Values estimated by a neural network for real and hypothetical materials (not first-principles results)

We ran ML-DFT-r2SCAN on the (101) surface of Y6Rh2Au in Immm and found that its WF is 3.41 eV.